Estimates, from a fitted model

For each compound: ML-estimated heat of formation [eV/atom]; ML-estimated average volume per atom [Å^3]; ML-estimated bulk modulus B [GPa]; ML-estimated room-temperature thermal conductivity [W m⁻¹ K⁻¹]
CuCS₂ 0.01, 17.9, 39, 2.30
ZnNa₂Br₂O -1.7, 23, 25, 1.21
TeSb -0.12, 32, 38, 1.05
K₂Mn₂OsBr₁₀ -1.1, 31, 14, 0.78
YCdHOF₄ -3.0, 11.9, 76, 1.48
WSe₂O₉ -1.1, 14.3, 27, 2.84
Ge₀.₆₂Sn₀.₃₈ 0.01, 27, 64, 10.5
Os₃Ge₇ -0.12, 15.7, 180, 5.0
Sr₃N [P6₃/mcm] -0.51, 37, 22, 29.0
FeHg₄ 0.10, 21, 53, 12.2
FeCuSe₃O₈ -1.0, 13.6, 39, 2.09
Mn₀.₃₆₉₈Ge₀.₁₂₃₂Fe₂.₄₇₃O₄ -1.8, 10.5, 180, 6.5
CoBrO -0.9, 17.7, 32, 5.8
GeNCl -0.55, 19.3, 33, 9.2
Na2ZrBr6 -1.8, 31, 13, 0.77
NdTeF -2.9, 23, 75, 2.35
Co2Ge3Mg4 -0.30, 16.7, 80, 17.9
Nd₅O₃ [P4/ncc] -2.3, 22, 66, 7.9
Zr₃V₄Cu₇O₂₃ -2.1, 12.7, 80, 2.00
BaS₈C₄ -0.27, 23, 14, 1.32
TlNO₂F₄ -1.0, 14.2, 19, 0.85
Sn₂Bi₂O₇ -1.7, 13.4, 170, 2.90
BiP -0.02, 26, 44, 7.7
Mn₇Pd₃ -0.26, 14.7, 100, 19.2
RhS -0.47, 14.8, 170, 15.0
NdIO -3.0, 25, 39, 2.86
CeClS -2.6, 24, 65, 1.44
NbAl1.24Cu0.76 -0.41, 15.1, 160, 24.6
KGaBr₄ -1.4, 34, 11, 0.62
SrFCl₀.₂₁Br₀.₇₉ -3.4, 21, 52, 1.32
Zn₂Ir -0.26, 15.3, 140, 35.0
CeZr₂O₆ -3.7, 12.5, 160, 4.76